Compound; Space group; System; Theory; Remark; Result
Ca4IrS6; No. 167; -; ML-r2SCAN; -; mean linear thermal expansion at 300 K 14.6 ppm/K
NaHgBi; No. 194; -; ML-r2SCAN+rVV10; -; shear modulus 11.8 GPa
Hf2TiPd4Sb4; No. 121; substitutional indium impurity at the titanium site (In_{Ti}), in the growth that favours it most; ML-r2SCAN with HSE06 band edges; further charges may be stable; formation energy with Fermi level in mid gap 0.78 eV
ScNbCoAl3; P63mc; neutral Al vacancy, Al-rich; ML-r2SCAN; -; formation energy 2.76 eV
Li2B2O4(OH)4·6H2O; No. 2; -; ML-r2SCAN and r2SCAN+rVV10; -; static dielectric constant 4.73
Ca3Ga6SiPt7Rh; No. 156; -; ML-r2SCAN; -; bulk modulus 122 GPa
AlN (0001) contacted by Hf2Ga; -; -; ML-r2SCAN with HSE06 band edges; this method failed a lab check; electron barrier 2.50 eV
Ir8H9NS; No. 14; -; ML-r2SCAN+rVV10; -; formation energy 0.06 eV per atom
ZrIrRu5; No. 123; -; ML-r2SCAN; -; formation energy -0.13 eV per atom
amorphous aluminum hafnium silicon lanthanum oxynitride (Al0.7Hf0.13Si0.09La0.08O0.891N0.48); -; -; ML-r2SCAN+rVV10; a learned potential made the glass; Young's modulus 159 GPa
ordered Li2Sn1.2Ge1.8F8; No. 156; -; ML-r2SCAN+rVV10; -; hole mass 6.3 m_e
P63/mmc WSe2(0001) on Fd-3m Bi2Sn2O7(110); -; -; ML-r2SCAN+rVV10; this method failed a lab check; work of separation 0.29 J/m²
(20-1)-oriented Y3PtAl3 surface; No. 12; -; ML-r2SCAN; -; work function 2.95 eV
CaYBiSeS3; P2/m; -; ML-HSE06; -; electronic permittivity 6.83
Mg2Cu3Zn; R-3m; -; ML-r2SCAN; -; bulk modulus 99 GPa
amorphous Si62H29C9 at 2.200 g/cm³; -; -; ML-r2SCAN+rVV10; a learned potential made the glass; Young's modulus 94 GPa